| compound | space group | functional | mean linear thermal expansion at 300 K by r2SCAN [10⁻⁶/K] |
|---|---|---|---|
| cubic Ho3Rh | Pm-3m, cubic | ML-r2SCAN, quasi-harmonic to first order | 11.0 |